Estimates for ideal, clean interfaces

Crystal, Theory, Remark, Work of separation [J/m²]
hexagonal TaB2(10-11) with a cubic ZrB12(110) overlayer, ML-estimated r2SCAN+rVV10, -, 3.1
R-3m B13C2(01-12) on Pnma CaTiO3(010), ML-estimated r2SCAN+rVV10, this method failed a lab check: work of separation, 3.4